Output of a DFT surrogate for real and hypothetical materials (not first-principles results)

Task: estimate the ML-r2SCAN+rVV10 result for Re(0001) on NaTaO3(001) (orthorhombic perovskite structure) (remark: this method failed a lab check).
Answer: work of separation 1.41 J/m²

Task: estimate the ML-r2SCAN+rVV10 result for K(110) on a SrHfO3(001) substrate (remark: this method failed a lab check).
Answer: work of separation 0.51 J/m²

Task: estimate the ML-r2SCAN+rVV10 result for TiN(001) on a SrF2(111) substrate (remark: this method failed a lab check).
Answer: work of separation 0.53 J/m²

Task: estimate the ML-r2SCAN+rVV10 result for TiAl(101) on a Mo-ended Mo3Si(110) substrate (remark: this method failed a lab check).
Answer: work of separation 4.21 J/m²

Task: estimate the ML-r2SCAN+rVV10 result for Mo(110) on PbWO4(101) (scheelite structure) (remark: this method failed a lab check).
Answer: work of separation 1.06 J/m²

Q: What does ML-r2SCAN+rVV10 give for Tl(0001) on MgTiO3(0001) (ilmenite structure) (remark: this method failed a lab check)?
A: The work of separation is 0.59 J/m².

Q: What does ML-r2SCAN+rVV10 give for Cr(110) on W-ended W2B(001) (CuAl2 structure) (remark: this method failed a lab check)?
A: The work of separation is 5.22 J/m².

Q: What does ML-r2SCAN+rVV10 give for TiAl(101) on a Nb2O5(111) substrate (remark: this method failed a lab check)?
A: The work of separation is 2.19 J/m².

Task: estimate the ML-r2SCAN+rVV10 result for Pt(001) on a WB(112) substrate (remark: this method failed a lab check).
Answer: work of separation 4.66 J/m²

Task: estimate the ML-r2SCAN+rVV10 result for V(110) on a CoSi2(111) substrate (remark: this method failed a lab check).
Answer: work of separation 4.65 J/m²

Q: What does ML-r2SCAN+rVV10 give for Sr(111) on a Sr-ended SrHfO3(010) substrate (remark: this method failed a lab check)?
A: The work of separation is 0.86 J/m².

Q: What does ML-r2SCAN+rVV10 give for Cu(111) on a rutile-type TiO2(110) substrate (remark: this method failed a lab check)?
A: The work of separation is 1.15 J/m².

Q: What does ML-r2SCAN+rVV10 give for TiAl(101) on Al2SiO5(101) (andalusite structure) (remark: this method failed a lab check)?
A: The work of separation is 1.22 J/m².

Q: What does ML-r2SCAN+rVV10 give for Hf(0001) on ZnWO4(010) (wolframite structure) (remark: this method failed a lab check)?
A: The work of separation is 2.74 J/m².

Task: estimate the ML-r2SCAN+rVV10 result for RuAl(110) on a ThO2(110) substrate (remark: this method failed a lab check).
Answer: work of separation 1.25 J/m²

Q: What does ML-r2SCAN+rVV10 give for Os(0001) on ZrO2(110) (polar orthorhombic hafnia structure) (remark: this method failed a lab check)?
A: The work of separation is 1.90 J/m².

Q: What does ML-r2SCAN+rVV10 give for In(101) on Bi2O3(010) (bismite structure) (remark: this method failed a lab check)?
A: The work of separation is 0.50 J/m².

Task: estimate the ML-r2SCAN+rVV10 result for Zn(0001) on a B-ended TiB2(0001) substrate (remark: this method failed a lab check).
Answer: work of separation 2.42 J/m²

Task: estimate the ML-r2SCAN+rVV10 result for TiAl(101) on a Bi2O3(−101) substrate (remark: this method failed a lab check).
Answer: work of separation 2.63 J/m²

Task: estimate the ML-r2SCAN+rVV10 result for Zn(0001) on a Si-ended Ti3SiC2(0001) substrate (remark: this method failed a lab check).
Answer: work of separation 1.71 J/m²

Task: estimate the ML-r2SCAN+rVV10 result for Cu3Au(111) on NbN(001) (rock salt structure) (remark: this method failed a lab check).
Answer: work of separation 2.05 J/m²

Task: estimate the ML-r2SCAN+rVV10 result for Pt3Sn(111) on a Sr-ended SrMoO3(001) substrate (remark: this method failed a lab check).
Answer: work of separation 1.57 J/m²

Q: What does ML-r2SCAN+rVV10 give for Mg(0001) on a BaO-ended BaZrO3(001) substrate (remark: this method failed a lab check)?
A: The work of separation is 0.61 J/m².

Q: What does ML-r2SCAN+rVV10 give for Pb(111) on a N-ended MoN(11−20) substrate (remark: this method failed a lab check)?
A: The work of separation is 0.64 J/m².

Q: What does ML-r2SCAN+rVV10 give for Cr(110) on a Pt-ended PtCoO2(0001) substrate (remark: this method failed a lab check)?
A: The work of separation is 5.97 J/m².

Task: estimate the ML-r2SCAN+rVV10 result for Cu(001) on Sr-ended SrHfO3(010) (orthorhombic perovskite structure) (remark: this method failed a lab check).
Answer: work of separation 0.99 J/m²

Q: What does ML-r2SCAN+rVV10 give for AgMg(110) on a CaZrO3(001) substrate (remark: this method failed a lab check)?
A: The work of separation is 1.15 J/m².

Q: What does ML-r2SCAN+rVV10 give for V(110) on MoC(10−10) (tungsten carbide structure) (remark: this method failed a lab check)?
A: The work of separation is 6.28 J/m².

Q: What does ML-r2SCAN+rVV10 give for Cu(001) on a HfSi2(101) substrate (remark: this method failed a lab check)?
A: The work of separation is 3.06 J/m².

Q: What does ML-r2SCAN+rVV10 give for CoAl(110) on Sr-ended SrHfO3(010) (orthorhombic perovskite structure) (remark: this method failed a lab check)?
A: The work of separation is 1.01 J/m².

Task: estimate the ML-r2SCAN+rVV10 result for K(110) on LiF(110) (rock salt structure) (remark: this method failed a lab check).
Answer: work of separation 0.22 J/m²

Q: What does ML-r2SCAN+rVV10 give for Al(001) on a Li3PO4(010) substrate (remark: this method failed a lab check)?
A: The work of separation is 0.41 J/m².